- Nb2AlC(0001) covered by Ru(0001): ML-r2SCAN+rVV10 (remark: this method failed a lab check) interfacial work of separation 5.95 J/m²